Approximate values from a learned model for known or invented materials:

- CuK2MnSe4 (P1): ML-r²SCAN+rVV10 formation energy from the elements -0.8 eV/atom
- Co2Sn4Y3 (C2/m): ML-DFT-r2SCAN formation energy from the elements -0.5 eV/atom
- PtSr2 (Pn-3m): ML-r²SCAN+rVV10 formation energy from the elements -0.6 eV/atom
- IrLa6Ti2 (P-3m1): ML-DFT-r2SCAN formation energy from the elements -0.1 eV/atom